Output of a DFT surrogate.

[ML-r2SCAN] VAlGe (Fdd2): interband ε2 (1.25 eV) = 23
[ML-r2SCAN] Y6Ga7Ni8Rh3 (Cmc21): interband ε2 (1.25 eV) = 30